Rough figures, taken from calculations and perturbed at random.

The approximate DFT (r2SCAN) value of the E_m in the (0 0 1) plane for migration of the Zn_Be–Va_Be pair in wurtzite BeO (P6_3mc, 2- charge state) is about 1.57 eV.
According to approximate DFT (r2SCAN), the migration barrier in all three dimensions for La interstitial migration in rutile O2Ti (P4_2/mnm, 3+ charge state) (remark: The r2SCAN search in the smaller supercell gave a path whose top lies 0.3 eV above this path's highest saddle in that same cell; r2SCAN's barrier changed by -0.38 eV from the smaller supercell to the larger, so it may not be converged in the cell's size; In r2SCAN a form with the displaced host atom further from the guest, or the host further rearranged, lies up to 0.7 eV below the lowest compact form) equals 1.5 eV.
As for N migration by the vacancy mechanism in HfO2 (Pca21, polar orthorhombic, on O's site, paired with a vacancy of O, charge +1), the [0 0 1] migration barrier with approximate DFT (r2SCAN) comes out at 1.6 eV.
In the case of Ti interstitial migration in ordered ferroelectric HfO4Zr (Pc, 4+ charge state) (remark: The lowest form's or the saddle's largest moves, in the smaller cell and then in HSE06, add up to over 0.8 Å, so HSE06's value is less sure), the [1 0 0] migration barrier from approximate hybrid DFT (HSE06) is 2.95 eV.
The approximate hybrid DFT (HSE06) [0 0 1] migration barrier for Fe interstitial migration in zircon-type O4SiZr (I4_1/amd, 3+ charge state, unpaired electrons: 5) is about 0.1 eV.
As for Ca interstitial migration in rocksalt MgO (Fm-3m, 2+ charge state) (remark: r2SCAN's barrier changed by -0.37 eV from the smaller supercell to the larger, so it may not be converged in the cell's size; In r2SCAN a form with the displaced host atom further from the guest, or the host further rearranged, lies up to 0.2 eV below the lowest compact form), the migration barrier in all three dimensions with approximate hybrid DFT (HSE06) comes out at 1.53 eV.
In the case of P interstitial migration in bixbyite O3Sc2 (Ia-3, 5+ charge state) (remark: r2SCAN's barrier changed by -0.66 eV from the smaller supercell to the larger, so it may not be converged in the cell's size), the migration barrier in all three dimensions from approximate hybrid DFT (HSE06) is 1.50 eV.
Approximate DFT (r2SCAN) migration barrier in all three dimensions for Ti interstitial migration in diamond-cubic Si (Fd-3m, 1+ charge state, unpaired electrons: 3): about 2.3 eV.
Result for Pd interstitial migration in orthorhombic F3Y (Pnma, neutral charge state), approximate DFT (r2SCAN) level, [0 1 0] migration barrier: about 0.88 eV.
We consider Cl interstitial migration in zincblende SZn (F-43m, 1- charge state), for which the approximate hybrid DFT (HSE06) migration barrier in all three dimensions is 0.05 eV.
System: Mn interstitial migration in zircon-type O4SiZr (I4_1/amd, neutral charge state, unpaired electrons: 3); functional: approximate hybrid DFT (HSE06); [0 0 1] migration barrier: about 0.02 eV.
With exchange and correlation described by approximate DFT (r2SCAN), the migration barrier in all three dimensions for migration of the Cr_Ir–Va_Ir pair in fcc Ir (Fm-3m) is about 2.79 eV.
Based on approximate hybrid DFT (HSE06), the [0 0 1] migration barrier for Cu interstitial migration in rutile GeO2 (P4_2/mnm, 2+ charge state, unpaired electrons: 1) is estimated at about 0.18 eV.
Method: approximate hybrid DFT (HSE06); property: E_m in the (0 0 1) plane; structure: Cl interstitial migration in 4H-CSi (P6_3mc, 1- charge state); value: 1.19 eV.
Going by approximate hybrid DFT (HSE06), the E_m in the (0 0 1) plane for He interstitial migration in ordered zincblende As2GaIn (P-4m2, neutral charge state) should be 0.1 eV.
Based on approximate hybrid DFT (HSE06), the E_m in the (0 0 1) plane for Au interstitial migration in bulk 2H-S2W (P6_3/mmc, 1+ charge state) (remark: r2SCAN's barrier changed by -0.10 eV from the smaller supercell to the larger, so it may not be converged in the cell's size) is estimated at 0.07 eV.
With approximate hybrid DFT (HSE06), the migration barrier in all three dimensions for Na interstitial migration in diamond-cubic Si (Fd-3m, 1+ charge state) is about 0.72 eV.
